rhombohedral Rb2Th(BO3)2 [R-3m], Th vacancy hopping, ion charge: 2, path: the easiest by ML-r²SCAN on a learned potential's paths -> barrier height for migration 2.57 eV
orthorhombic CuNiFeSnO5 [Pmn21], Cu vacancy hopping, ion charge: 2, path: the easiest by ML-r²SCAN+U on a learned potential's paths -> barrier height for migration 0.90 eV
cubic Sc2Ni6B [Fm-3m], B vacancy hopping, path: the easiest by ML-r²SCAN on a learned potential's paths -> barrier height for migration 2.03 eV
Sr6In3BP6O27 [Ia-3], O migration by the vacancy mechanism, charge: -2, path: the easiest by ML-HSE06 on a learned potential's paths -> barrier height for migration 0.73 eV